# Estimates from a network trained on simulations for possibly hypothetical materials

RbCl(100) [Fm-3m] with a Sr2Ru3O10(10-1) [C2/m] overlayer, fit 2 by ML-r2SCAN+rVV10 with HSE06 band edges (remark: this method failed a lab check) → electron barrier 3.74 eV
P4/mmm CuAu(101) on F-43m GaN(110), fit 2 by ML-r2SCAN+rVV10 with HSE06 band edges (remark: this method failed a lab check) → electron barrier 1.17 eV
Rb2O(111) [Fm-3m] with a NbN(100) [Fm-3m] overlayer, fit 3 by ML-r2SCAN+rVV10 with HSE06 band edges (remark: this method failed a lab check) → electron barrier 2.07 eV
Bi2O2S(021) [Pnnm] with a Ti5Si3(10-10) [P63/mcm] overlayer by ML-r2SCAN+rVV10 with HSE06 band edges (remark: this method failed a lab check) → electron barrier -0.56 eV
LiO(0001) [P63/mmc] with a PdTe(0001) [P63/mmc] overlayer by ML-r2SCAN+rVV10 with HSE06 band edges (remark: this method failed a lab check) → electron barrier 3.40 eV
BaTe2(100) [I4/mcm] with a MoN(10-11) [P63mc] overlayer by ML-r2SCAN+rVV10 with HSE06 band edges (remark: this method failed a lab check) → electron barrier 0.77 eV
HfO2(100) [P42/nmc] with a HfB2(0001) [P6/mmm] overlayer by ML-r2SCAN+rVV10 with HSE06 band edges (remark: this method failed a lab check) → electron barrier 1.34 eV
Al5C3N(0001) [P63/mmc] with a W2C(101) [Pbcn] overlayer by ML-r2SCAN+rVV10 with HSE06 band edges (remark: this method failed a lab check) → electron barrier 0.61 eV
P-6m2 NbN(10-11) on R-3m TlBiTe2(01-12) by ML-r2SCAN+rVV10 with HSE06 band edges (remark: this method failed a lab check) → electron barrier -0.27 eV
CaSnO3(010) [Pnma] with a CoSi2(111) [Fm-3m] overlayer by ML-r2SCAN+rVV10 with HSE06 band edges (remark: this method failed a lab check) → electron barrier 0.78 eV
R3m NiS(11-20) on P-4m2 CdZnTe2(112) [zincblende (110)] by ML-r2SCAN+rVV10 with HSE06 band edges (remark: this method failed a lab check) → electron barrier 1.09 eV
BaHfN2(001) [P4/nmm] with a PtSe2(0001) [P-3m1] overlayer by ML-r2SCAN+rVV10 with HSE06 band edges (remark: this method failed a lab check) → electron barrier 1.81 eV